Compound	Space group	System	Method	Ionization potential [eV]
(01-12) rhombohedral YAgO2 surface	R-3m	from the bulk band edges	ML-hybrid DFT (HSE06)	5.9
(11-1) monoclinic ThBiO5As surface	C2/m	from the bulk band edges	ML-hybrid DFT (HSE06)	6.1
(001) orthorhombic Ga4BaO7 surface	Pnma	from the bulk band edges	ML-DFT (r2SCAN)	6.9
(011) orthorhombic Bi2SrO6 surface	Fddd	from the bulk band edges	ML-DFT (r2SCAN)	7.5
(102) orthorhombic MgNi3O4 surface	Pmmm	from the bulk band edges	ML-DFT (r2SCAN)	4.9
CaAl4Se7	Pc	(010) surface, from the bulk band edges	ML-hybrid DFT (HSE06)	6.7
(01-15) rhombohedral Ca3Sb2Te2S4 surface	R-3m	from the bulk band edges	ML-hybrid DFT (HSE06)	4.6
Gd2Te3	Pnma	(101) surface, from the bulk band edges	ML-r2SCAN+rVV10	5.3
(11-20) hexagonal GaN surface	P63mc	from the bulk band edges	ML-hybrid DFT (HSE06)	6.5
(2-1-14) trigonal BRuSbO6 surface	P-31c	from the bulk band edges	ML-DFT (r2SCAN)	6.3
La2O2(TiN2)	P-3m1	(0001) surface, from the bulk band edges	ML-DFT (r2SCAN)	4.0
(170) monoclinic PaYSr2As4 surface	P2/m	from the bulk band edges	ML-hybrid DFT (HSE06)	4.1